Surrogate-model predictions (not first-principles results):

* InMgBa [Pnma], neutral v(In), In-rich: ML-r2SCAN meta-GGA E_form 1.30 eV
* GeSe [R3m], neutral Se vacancy, Se-rich: ML-r2SCAN+rVV10 E_form 2.35 eV
* Hf5ZrGe6 [C2/m], neutral Ge vacancy, Ge-rich: ML-r2SCAN meta-GGA E_form 2.11 eV
* Al4Pt2Nb13W [P4/m], neutral v(Al), Al-rich: ML-r2SCAN meta-GGA E_form 3.69 eV
* Ba3In10Ge5Pt3 [Cmme], neutral v(In), In-rich: ML-r2SCAN meta-GGA E_form 0.77 eV
* Ga3Zn6La2 [P-62m], neutral v(Ga), Ga-rich: ML-r2SCAN meta-GGA E_form 1.69 eV
* ordered InTe0.25Se0.75 [I4/mmm], neutral v(In), In-rich: ML-r2SCAN+rVV10 E_form -0.08 eV
* C18H24CdN10O6 [P-1], neutral v(N), N-rich: ML-r2SCAN meta-GGA E_form 0.97 eV